Surrogate-model predictions

Calculations on migration of the Co interstitial in bixbyite Y2O3 in No. 206 (1- charge state) with ML-r²SCAN yield a migration barrier of 1.13 eV.

With surrogate r²SCAN, we obtain for vacancy-mediated N diffusion on the O sublattice in monoclinic HfO2 in No. 14 (1- charge state) a migration barrier of 3.09 eV.

With ML-estimated r²SCAN, we obtain for migration of the Pd interstitial in bixbyite Sc2O3 in No. 206 (2+ charge state) a migration barrier of 1.78 eV.

With ML-HSE06, we obtain for migration of the P interstitial in 3C-SiC in No. 216 (2+ charge state) a migration barrier of 2.17 eV.

With ML-estimated HSE06, we obtain for Lu migration by the vacancy mechanism in Al2O3 in R-3c (corundum, on Al's site, paired with a vacancy of Al, charge -3) a migration barrier of 2.54 eV.

With estimated HSE06, we obtain for Ta migration by the interstitial mechanism in ZrO2 in P42/nmc (tetragonal, charge +2) a migration barrier of 2.32 eV.

With ML-estimated HSE06, we obtain for migration of the Nb interstitial in ZnSe (1+ charge state) a migration barrier of 1.15 eV.

Calculations on migration of the Br interstitial in fluorite-type CaF2 in No. 225 (1- charge state) with ML-HSE06 yield a migration barrier of 0.86 eV.